Surrogate-model predictions

orthorhombic YF₃, migration of the Ta interstitial, q = +5 | ML-predicted HSE06 hybrid DFT | migration barrier 2.62 eV